# Properties predicted by machine learning for real and hypothetical materials

Calculations on orthorhombic CaAs₂O(PO₄)₂ (Pnma, no. 62) with ML-HSE06 hybrid DFT yield an electronic permittivity of 2.83. Calculations on the (211) surface of Al3VFe3Co8Au (Fm-3m) with ML-r2SCAN meta-GGA yield a work function of 4.35 eV. With ML-r2SCAN meta-GGA, we obtain for a (001)-oriented surface of tetragonal Sr₅Sn₃ (I4/mcm, no. 140) a work function of 3.64 eV. Calculations on amorphous SiScAlLaOxNy (Si:Sc:Al:La = 58:21:12:9, O:N = 79:21) with an ML model of a learned potential yield a density of 3.24 g/cm³. Calculations on CsRbPdSe2 (Imm2) with ML-r²SCAN+rVV10 yield a mean electron mass of 0.90 m_e. With ML-HSE06 with spin–orbit coupling, we obtain for In0.625Ga0.375As0.9375P0.0625/In0.75Ga0.25P on InP(001) (remark: this method failed a lab check) a hole barrier from the first layer into the second of 0.34 eV. Calculations on the SrZrO₃/SrTi₀.₇₅Zr₀.₂₅O₃ heterojunction on a (001) NaNbO₃ substrate with an ML model of a dielectric-dependent hybrid with spin–orbit coupling (remark: this method failed a lab check) yield an electron barrier from the first layer into the second of -1.68 eV. With ML-r²SCAN+rVV10 with HSE06 band edges, we obtain for the hexagonal LaGa₂(101̄2)/cubic Sc₄C₃(100) interface (remark: this method failed a lab check) an electron barrier of 0.61 eV. With ML-r2SCAN meta-GGA, we obtain for TiCr₂ in contact with CdSe(101̄0) an interface energy of 0.36 J/m². Calculations on a (112)-oriented surface of tetragonal Li₂LaBC₂ (P4/mmm, no. 123) with ML-r2SCAN meta-GGA yield a surface energy of 0.94 J/m2. With ML-HSE06 hybrid DFT, we obtain for orthorhombic PbSn₂O₆ (Pnma, no. 62) (remark: without LO-TO splitting) a top optical phonon of 736 cm-1. Calculations on the (310) surface of MgGaAlS4 (P212121) with ML-r2SCAN meta-GGA yield an ionization energy of 6.32 eV. With ML-r2SCAN meta-GGA, we obtain for an amorphous SiO₂/HfO₂ gate stack with 3.6×10¹⁴ cations/cm² in its GeO_x dipole layer (remark: a learned potential made the glass; this method failed a lab check; the HfO2 is largely crystalline) a threshold shift of -0.060 V. With ML-r2SCAN meta-GGA, we obtain for tetragonal Y₅AlS₄ (I4/m, no. 87) a plasma energy in r2SCAN of 3.77 eV. Calculations on a S interstitial defect (Sᵢ) in tetragonal CdZn₂BeTe₄ (I4̄2m, no. 121) with an ML model of the study of a defect (r²SCAN+rVV10, against HSE06's band edges) (remark: further charges may be stable) yield a defect's formation energy in mid-gap, under the growth that favours it of 2.33 eV. With ML-r2SCAN meta-GGA, we obtain for rhombohedral Ba₅LaHfAlSn₂O₁₄ (R3̄c, no. 167) an electronic permittivity of 4.05. Calculations on Al4TiO8 (C2/m) with ML-r2SCAN meta-GGA yield a mean electron mass of 2.8 m_e. Calculations on cubic CdF₂(110) on a hexagonal MoSe₂(0001) substrate with ML-r²SCAN+rVV10 (remark: this method failed a lab check) yield a work of separation of 0.42 J/m². With ML-r²SCAN+rVV10, we obtain for cubic GeTe(100) on a C-type Lu₂O₃(110) substrate (remark: this method failed a lab check) a work of separation of 0.85 J/m². Calculations on Im-3m Na(100) on I41md TaP(001) with ML-r²SCAN+rVV10 (remark: this method failed a lab check) yield a work of separation of 1.56 J/m². Calculations on a (001)-oriented surface of orthorhombic RbBiS₂ (Pnma, no. 62) with ML-r2SCAN meta-GGA yield an ionization energy of 5.31 eV. With ML-r²SCAN+rVV10, we obtain for amorphous Te67In33 oxide (remark: a learned potential made the glass) a density of 5.79 g/cm³. With ML-r²SCAN+rVV10 with HSE06 band edges, we obtain for P63/mmc Pm(0001) on P63/mmc AgCoO2(0001) (remark: this method failed a lab check; 4f levels left out) an electron barrier of 1.02 eV. Calculations on monoclinic ordered Sr₀.₁₂₅Ca₀.₈₇₅Ge₂O₅ (Cm, no. 8) with ML-r2SCAN meta-GGA (remark: without LO-TO splitting) yield a top optical phonon of 838 cm-1. With ML-r²SCAN+rVV10 with HSE06 band edges, we obtain for monolayer InSe on Ti2CCl2 (remark: this method failed a lab check) an electron barrier of 0.70 eV. With ML-r²SCAN+rVV10, we obtain for amorphous Al₀.₄₇Hf₀.₂₉Sn₀.₂₄O₁.₇₆₅ (remark: a learned potential made the glass) a Young's modulus of 150 GPa. With ML-r²SCAN+rVV10, we obtain for bcc K(111) on a rhombohedral InF₃(011̄2) substrate, lattice match 2 (remark: this method failed a lab check) a work of separation of 1.93 J/m². With ML-HSE06 with spin–orbit coupling, we obtain for the InAs/In₀.₃₁₂₅Al₀.₆₈₇₅As₀.₂₅Sb₀.₇₅ heterojunction on a (001) In₀.₂₅Al₀.₇₅Sb substrate (remark: this method failed a lab check) a hole barrier from the first layer into the second of -0.13 eV. With ML-r²SCAN+U+rVV10, we obtain for orthorhombic NdGdY₂Sc₄O₁₂ (Pnma, no. 62) an energy of formation of -3.89 eV/atom. With ML-r2SCAN meta-GGA, we obtain for the (111) surface of LiTaGa2 (P4/mmm) a surface energy of 1.42 J/m2. With ML-r2SCAN meta-GGA, we obtain for PtNi2Ir5 (Pbam) an estimated band gap of 0.00 eV. Calculations on a (0001)-oriented surface of trigonal VPt₂ (P3̄m1, no. 164) with ML-r2SCAN meta-GGA yield a work function of 4.86 eV.